Machine-learning estimates, not calculations

Q: What does ML-HSE06 hybrid DFT give for a B_Hf-Cr_i pair in HfZrO4 (Pc, #7) (alloy with ordered site occupancy)?
A: The binding energy (positive if they attract) (B_Hf(-1) + Cr_i(-1) → B_Hf–Cr_i(-2)) is 1.48 eV.

Q: What does ML-HSE06 hybrid DFT give for a Cl_O-Cu_i pair in sapphire (Al2O3)?
A: The binding energy (positive if they attract) (Cl_O(+1) + Cu_i(-1) → Cl_O–Cu_i(0)) is 1.28 eV.

Q: What does ML-estimated HSE06 hybrid DFT give for a Be_Ga-F_i pair in InGaZnO4 (P2/m, #10) (alloy with ordered site occupancy)?
A: The binding energy (positive if they attract) (Fermi level at the conduction band's bottom) is -0.24 eV.

Q: What does ML-predicted HSE06 hybrid DFT give for a Be_Si-N_i pair in 4H-SiC?
A: The binding energy (positive if they attract) (Be_Si(-1) + N_i(0) → Be_Si–N_i(-1)) is 2.4 eV.

Task: estimate the ML-estimated HSE06 hybrid DFT result for a Li_i-Mn_i pair in diamond cubic Si (Fd-3m, #227).
Answer: binding energy (positive if they attract) (Li_i(+1) + Mn_i(0) → Li_i–Mn_i(+1)) 0.3 eV

Q: What does ML-HSE06 hybrid DFT give for In on Al's site next to interstitial Cu in rhombohedral LaAlO3 (R-3c)?
A: The binding energy (positive if they attract) (In_Al(0) + Cu_i(-1) → In_Al–Cu_i(-1)) is 0.36 eV.

Q: What does ML-predicted HSE06 hybrid DFT give for a Nb_Zn-P_Zn pair in wurtzite ZnO (P63mc, #186)?
A: The binding energy (positive if they attract) (Nb_Zn(+2) + P_Zn(+3) → Nb_Zn–P_Zn(+5)) is -2 eV.

Q: What does ML-estimated HSE06 hybrid DFT give for a C_i-H_i pair in rutile GeO2 (P42/mnm, #136)?
A: The binding energy (positive if they attract) (C_i(0) + H_i(+1) → C_i–H_i(+1)) is 1.4 eV.

Q: What does ML-estimated HSE06 hybrid DFT give for a Si_Ga-Li_i pair in beta-Ga2O3?
A: The binding energy (positive if they attract) (Fermi level at the conduction band's bottom) is -0.36 eV.

Task: estimate the surrogate HSE06 hybrid DFT result for a Be_Hf-H_i pair in baddeleyite-type HfO2.
Answer: binding energy (positive if they attract) (Be_Hf(-2) + H_i(+1) → Be_Hf–H_i(-1)) 1.56 eV

Task: estimate the ML-predicted HSE06 hybrid DFT result for a Cd_Si-Si_N pair in beta-Si3N4.
Answer: binding energy (positive if they attract) (Cd_Si(+1) + Si_N(+2) → Cd_Si–Si_N(+3)) 6.91 eV

Task: estimate the estimated HSE06 hybrid DFT result for an Al_La-C_La pair in A-type La2O3.
Answer: binding energy (positive if they attract) (Al_La(0) + C_La(-3) → Al_La–C_La(-3)) 0.55 eV